Machine-learning estimates, not calculations

We ran surrogate HSE06 hybrid DFT on a Nb-on-Hf substitution neighboring a Nb-on-Hf substitution in monoclinic hafnia in P21/c and found that its binding energy E_b (Fermi level at the host's own trapped hole's level, energy cost of separating the pair) is -0.13 eV. When an As-on-O substitution neighboring a Sb-on-Zr substitution in monoclinic zirconium dioxide is calculated with estimated HSE06 hybrid DFT, the binding energy E_b (As_{O}^2+ + Sb_{Zr}^+ -> (As_{O}-Sb_{Zr})^3+, energy cost of separating the pair) is 0.19 eV. When a Mg-on-Ga substitution neighboring O in an interstitial position in gallium(III) nitride is calculated with ML-estimated HSE06 hybrid DFT, the binding energy E_b (p-type limit, E_F = E_v, energy cost of separating the pair) is 1.3 eV. When a substitutional Pd impurity neighboring Li in an interstitial position in silicon is calculated with ML-estimated HSE06 hybrid DFT, the binding energy E_b (neutral pair from neutral constituents, energy cost of separating the pair) is 0.97 eV. We ran surrogate HSE06 hybrid DFT on As on C's site next to interstitial Be in 4H-SiC in P63mc and found that its binding energy E_b (n-type limit, E_F = E_c, energy cost of separating the pair) is 0.33 eV.